Surrogate-model predictions

| Compound | Method | Remark | Work of interfacial separation [J/m²] |
|---|---|---|---|
| Fm-3m Au(111) on Fd-3m YPt2(111) | estimated r2SCAN+rVV10 | - | 3.41 |
| cubic ZrB12 (100) on a pyroxene-type BiGaO3 (001) substrate | estimated r2SCAN+rVV10 | this method failed a lab check: work of separation | 1.87 |
| tetragonal TiAlN2 (001) [rock salt (100)] on a trigonal Pr2O2S (0001) substrate | estimated r2SCAN+rVV10 | this method failed a lab check: work of separation | 1.4 |
| R-3m CaCN2(11-20) on I41/a CaMoO4(101) | estimated r2SCAN+rVV10 | - | 0.81 |
| cubic Mo3Si (111) on an antifluorite K2S (111) substrate | estimated r2SCAN+rVV10 | this method failed a lab check: work of separation | 0.95 |
| C2/m GaTe(20-1) on R-3m RbTmS2(10-14) | estimated r2SCAN+rVV10 | - | 0.24 |
| hexagonal LaGa2 (0001) on an orthorhombic SrV2O6 (100) substrate | estimated r2SCAN+rVV10 | this method failed a lab check: work of separation | 2.12 |
| cubic BaSe (100) on a tetragonal SmSF (001) substrate | estimated r2SCAN+rVV10 | - | 0.31 |